Estimated by a model fitted to DFT

film of BAs(111)A on Si(111) by ML-predicted r2SCAN+rVV10 → ideal work of separation 2.49 J/m²
film of PtSi(100) on B<sub>6</sub>P(0001) by ML-predicted r2SCAN+rVV10 (remark: this method failed a lab check: work of separation) → ideal work of separation 3.11 J/m²
film of CuAu(101) on Ga(111) by ML-predicted r2SCAN+rVV10 → ideal work of separation 2.12 J/m²
Pd4S(110) [P-421c]/BaNiO3(10-10) [P63/mmc] interface by ML-predicted r2SCAN+rVV10 (remark: this method failed a lab check: work of separation) → ideal work of separation 1.28 J/m²
Fm-3m YSe(100) on P42/mnm RuO2(100) by ML-predicted r2SCAN+rVV10 → ideal work of separation 3.19 J/m²
Pm-3n V3Sb(110) on I41/a SrZnF4(101) by ML-predicted r2SCAN+rVV10 (remark: this method failed a lab check: work of separation) → ideal work of separation 2.45 J/m²
film of LaScO<sub>3</sub>(001) on NdS<sub>2</sub>(100) by ML-predicted r2SCAN+rVV10 → ideal work of separation 1.15 J/m²
P63/mmc Ti3Al(0001) on Pm-3m BaSnO3(100) by ML-predicted r2SCAN+rVV10 (remark: this method failed a lab check: work of separation) → ideal work of separation 3.84 J/m²
film of Zr<sub>5</sub>Te<sub>4</sub>(100) on Si<sub>3</sub>Ge(112) [diamond structure (110)] by ML-predicted r2SCAN+rVV10 (remark: this method failed a lab check: work of separation) → ideal work of separation 1.44 J/m²
Pnma TiSi(001) on Pnma Pd3B(110) by ML-predicted r2SCAN+rVV10 → ideal work of separation 3.19 J/m²
film of BaNb<sub>4</sub>O<sub>6</sub>(100) on CuAl(001) by ML-predicted r2SCAN+rVV10 → ideal work of separation 2.35 J/m²
I-4 Ni3P(110) on C2/c Cu6Sn5(001) by ML-predicted r2SCAN+rVV10 → ideal work of separation 2.2 J/m²